Estimated by a model fitted to DFT

Task: estimate the ML-HSE06 result for the Fe_i-Cu_i complex in diamond cubic Si.
Answer: binding energy (positive if they attract) (Cu_i(+1) + Fe_i(0) → Cu_i–Fe_i(+1)) 0.31 eV

Task: estimate the surrogate HSE06 result for the N_i-Ga_C complex in 3C-SiC.
Answer: binding energy (positive if they attract) (Ga_C(0) + N_i(0) → Ga_C–N_i(0)) 1.22 eV

Q: What does surrogate HSE06 give for the W_Hf-Fe_Hf complex in m-HfO2?
A: The binding energy (positive if they attract) (Fe_Hf(+1) + W_Hf(+2) → Fe_Hf–W_Hf(+3)) is -0.4 eV.

Task: estimate the ML-estimated HSE06 result for the Ni_i-Lu_Al complex in θ-Al2O3.
Answer: binding energy (positive if they attract) (between neutral defects) 0.33 eV

Q: What does ML-HSE06 give for Be on Al's site next to C on Al's site in wurtzite AlN in P63mc?
A: The binding energy (positive if they attract) (Be_Al(-1) + C_Al(-3) → Be_Al–C_Al(-4)) is -0.98 eV.

Task: estimate the ML-predicted HSE06 result for the W_B-Ca_B complex in h-BN in P63/mmc, hexagonal.
Answer: binding energy (positive if they attract) (between neutral defects) 3.37 eV

Task: estimate the estimated HSE06 result for a vacancy of P next to interstitial Mn in zinc-blende InP in F-43m.
Answer: binding energy (positive if they attract) (v_P(-1) + Mn_i(+1) → v_P–Mn_i(0)) 1.6 eV

Q: What does ML-predicted HSE06 give for the S_O-Nb_Zn complex in wurtzite ZnO in P63mc, hexagonal?
A: The binding energy (positive if they attract) (Nb_Zn(+1) + S_O(0) → Nb_Zn–S_O(+1)) is 0.01 eV.

Task: estimate the estimated HSE06 result for the Be_i-Te_P complex in 3C-GaP.
Answer: binding energy (positive if they attract) (Te_P(+1) + Be_i(+2) → Te_P–Be_i(+3)) -0.92 eV

Q: What does surrogate HSE06 give for In on Ca's site next to Sn on Ca's site in CaF2 in Fm-3m?
A: The binding energy (positive if they attract) (In_Ca(-1) + Sn_Ca(-2) → In_Ca–Sn_Ca(-3)) is 0.07 eV.

Q: What does ML-HSE06 give for the V_Zn-Zr_Zn complex in monoclinic Ga1 In1 O4 Zn1 in P2/m, monoclinic (alloy with ordered site occupancy)?
A: The binding energy (positive if they attract) (Fermi level at the conduction band's bottom) is 1.81 eV.

Task: estimate the ML-HSE06 result for Na on Ga's site next to interstitial vanadium (V, which isn't a vacancy) in wurtzite GaN in P63mc.
Answer: binding energy (positive if they attract) (between neutral defects) 6.08 eV